Surrogate-model predictions

Q: What does surrogate r²SCAN+rVV10 give for a HfN (100) [Fm-3m]/Y2Si2O7 (110) [C2/m] junction (remark: this method failed a lab check: work of separation)?
A: The work of separation per unit area is 1.5 J m⁻².